Estimates for ideal, clean interfaces

ML-r2SCAN+rVV10 predicts that Pm-3m ThRh3(100) on P42/mnm TaO2(100) has a work of separation W$_{sep}$ of 2.19 J m⁻².
ML-r2SCAN+rVV10 predicts that the Pm-3m Cu$_3$Au (100)/Fm-3m Pd (100) interface has a work of separation W$_{sep}$ of 3.95 J m⁻².
ML-r2SCAN+rVV10 gives the P4/mmm MnPd (101)/Fm-3m La (100) interface a work of separation W$_{sep}$ of 2.72 J m⁻².
ML-r2SCAN+rVV10 predicts that Au (001) on top of TiAl-terminated Ti$_3$AlN (111) (remark: this method has passed no lab check, and failed one on pairs that react) has a work of separation W$_{sep}$ of 3.83 J m⁻².
ML-r2SCAN+rVV10 gives the Cmcm ZrSi (001)/Fd-3m Si (100) interface (remark: this method failed a lab check: work of separation) a work of separation W$_{sep}$ of 2.19 J m⁻².
ML-r2SCAN+rVV10 predicts that the P6/mmm YB$_2$ (10-10)/Fm-3m BaSe (100) interface (remark: this method failed a lab check: work of separation) has a work of separation W$_{sep}$ of 1.11 J m⁻².
ML-r2SCAN+rVV10 gives Fm-3m Cu(111) on R32 Ni3Se2(11-20) a work of separation W$_{sep}$ of 3.03 J m⁻².
ML-r2SCAN+rVV10 predicts that the Pm-3m PaIr$_3$ (110)/I-42d CuInSe$_2$ (103) interface (remark: this method failed a lab check: work of separation) has a work of separation W$_{sep}$ of 2.69 J m⁻².
ML-r2SCAN+rVV10 gives the Fm-3m HoTe (100)/Pm-3m RbAu (100) interface (remark: this method failed a lab check: work of separation) a work of separation W$_{sep}$ of 0.74 J m⁻².
ML-r2SCAN+rVV10 gives the Fm-3m TaC (100)/Pm-3m LuPd (100) interface a work of separation W$_{sep}$ of 2.78 J m⁻².
ML-r2SCAN+rVV10 gives the Pm-3m TmAu (111)/Fm-3m NiSi$_2$ (111) interface a work of separation W$_{sep}$ of 2.67 J m⁻².
ML-r2SCAN+rVV10 gives P6/mmm YB2(10-10) on P63/mcm Sc5Si3(0001) a work of separation W$_{sep}$ of 4.59 J m⁻².
ML-r2SCAN+rVV10 predicts that the I4$_1$md NbAs (103)/P6$_3$/mmc NiSb (0001) interface has a work of separation W$_{sep}$ of 2.81 J m⁻².
ML-r2SCAN+rVV10 gives the F-43m YNiSb (100)/P4/nmm PbClF (001) interface a work of separation W$_{sep}$ of 0.65 J m⁻².
ML-r2SCAN+rVV10 predicts that the I4/mmm Pt$_2$Si (101)/P-3m1 CaZn$_2$As$_2$ (10-11) interface (remark: this method failed a lab check: work of separation) has a work of separation W$_{sep}$ of 1.42 J m⁻².
ML-r2SCAN+rVV10 predicts that the Fm-3m TiC (100)/Pm-3m ZrRh$_3$ (110) interface has a work of separation W$_{sep}$ of 3.49 J m⁻².
ML-r2SCAN+rVV10 predicts that the R-3m PdCoO$_2$ (01-12)/Imma MgB$_7$ (010) interface (remark: this method failed a lab check: work of separation) has a work of separation W$_{sep}$ of 2.53 J m⁻².
ML-r2SCAN+rVV10 gives P63/mmc Nb4AlC3(0001) on I4/mmm NbGa3(101) a work of separation W$_{sep}$ of 3.77 J m⁻².
ML-r2SCAN+rVV10 predicts that the Cmcm YGe$_3$ (010)/I4/mmm Ca$_2$ZnN$_2$ (001) interface (remark: this method failed a lab check: work of separation) has a work of separation W$_{sep}$ of 1.29 J m⁻².
ML-r2SCAN+rVV10 predicts that the P-6m2 NbN (10-10)/P-6m2 MoP (10-10) interface has a work of separation W$_{sep}$ of 1.05 J m⁻².
ML-r2SCAN+rVV10 gives the I-43d Y$_2$C$_3$ (100)/Pnma Sr$_2$Sn (001) interface (remark: this method failed a lab check: work of separation) a work of separation W$_{sep}$ of 1.13 J m⁻².
ML-r2SCAN+rVV10 gives Pmmn Ag3Sn(001) on R-3m GeSb2Te4(0001) (remark: this method failed a lab check: work of separation) a work of separation W$_{sep}$ of 0.5 J m⁻².
ML-r2SCAN+rVV10 predicts that Fd-3m TiW(100) [bcc (100)] on P63/mmc Ti2AlC(0001) has a work of separation W$_{sep}$ of 3.73 J m⁻².
ML-r2SCAN+rVV10 predicts that Pnma MoO3(100) on C2/m As2Te3(001) has a work of separation W$_{sep}$ of 0.3 J m⁻².
ML-r2SCAN+rVV10 gives Co (0001) on top of N-terminated tungsten carbide-structured TaN (0001) (remark: this method has passed no lab check, and failed one on pairs that react) a work of separation W$_{sep}$ of 3.7 J m⁻².
ML-r2SCAN+rVV10 predicts that the P-6m2 LiPd (0001)/P-62m Pd$_2$Si (11-21) interface has a work of separation W$_{sep}$ of 2.88 J m⁻².
ML-r2SCAN+rVV10 gives Fm-3m ZrN(100) on Fm-3m Ag(100) a work of separation W$_{sep}$ of 1.65 J m⁻².
ML-r2SCAN+rVV10 predicts that Pnma YScO3(001) on P42/mnm MnF2(100) has a work of separation W$_{sep}$ of 1.76 J m⁻².
ML-r2SCAN+rVV10 gives the P2$_1$2$_1$2$_1$ KAs (001)/F-43m AlSb (110) interface a work of separation W$_{sep}$ of 0.44 J m⁻².
ML-r2SCAN+rVV10 predicts that the C2/m Ni$_3$Sn$_4$ (100)/Cmcm SrSn (111) interface has a work of separation W$_{sep}$ of 1.94 J m⁻².
ML-r2SCAN+rVV10 gives Pm-3m MgAg(100) on I-42d CuInTe2(001) (remark: this method failed a lab check: work of separation) a work of separation W$_{sep}$ of 1.36 J m⁻².
ML-r2SCAN+rVV10 predicts that the P6$_3$/mmc ZrNi$_3$ (10-10)/P6$_3$/mmc Lu (10-10) interface has a work of separation W$_{sep}$ of 4.17 J m⁻².